A fitted model's guesses for known or invented materials

ML-r²SCAN+rVV10 predicts that the TiN(001)/β-NaFeO2-type LiGaO2(010) interface (remark: this method failed a lab check) has an ideal work of separation (W_sep) of 1.43 J m⁻².